Estimated by a model fitted to DFT

magnesium orthosilicate (100) (Pnma) on top of thulium oxysulfide (01-11) (P-3m1) by ML-estimated r2SCAN+rVV10 -> W_sep 1.02 J/m²